Calculated results with some random noise added

crystal & symmetry & system & theory & result \\
\hline
zinc-blende GaP & F-43m & single P vacancy paired with Zn substituting for Ga at nearest-neighbour distance & approximate HSE06 & E_C − ε(+2/0) 1.14 eV \\
4H-SiC & P63mc & Cl at a site normally held by C immediately neighbouring P at a site normally held by Si & approximate HSE06 & transition level below conduction band (0/-1) 0.41 eV \\